Crystal, Symmetry, System, Theory, Result
CdFrCsGeTe4, No. 15, temperature: 300, ML-DFT (r2SCAN), "isotope-pure κph at T = 300 K, averaged over directions (BTE, r2SCAN) 0.240 W/(m·K)"
CaMg2Te3, No. 12, at 300 K, ML-r2SCAN+rVV10, kL (no isotope scattering) 2.14 W/(m·K)
RbCsGeOSeS, No. 12, at 300 K, ML-DFT (r2SCAN), kL (no isotope scattering) 0.55 W/(m·K)
PdSr2O4, No. 5, at 300 K, ML-DFT (r2SCAN), kL (no isotope scattering) 3.9 W/(m·K)
TcNaO4, No. 88, -, ML-DFT (r2SCAN), "isotope-pure κph at T = 300 K, averaged over directions (BTE, r2SCAN) 1.03 W/(m·K)"
In8Ra8O19, No. 8, -, ML-DFT (r2SCAN), "isotope-pure κph at T = 300 K, averaged over directions (BTE, r2SCAN) 1.56 W/(m·K)"
GaAuO2, No. 194, at 300 K, ML-DFT (r2SCAN), kL (no isotope scattering) 24.5 W/(m·K)
LaGeSbO6, No. 149, -, ML-DFT (r2SCAN), "isotope-pure κph at T = 300 K, averaged over directions (BTE, r2SCAN) 9.0 W/(m·K)"
wakefieldite (VYO4), -, at 300 K, ML-DFT (r2SCAN), kL (no isotope scattering) 9.1 W/(m·K)
CuGaK2Cs2Se4, No. 13, -, ML-r2SCAN+rVV10, "isotope-pure κph at T = 300 K, averaged over directions (BTE, r2SCAN) 0.40 W/(m·K)"
FeCsS2, No. 15, at 300 K, ML-DFT (r2SCAN), kL (no isotope scattering) 1.87 W/(m·K)
Cs4Cd3BaIn2Al2Te12, C2/c, temperature: 300, ML-DFT (r2SCAN), "isotope-pure κph at T = 300 K, averaged over directions (BTE, r2SCAN) 0.249 W/(m·K)"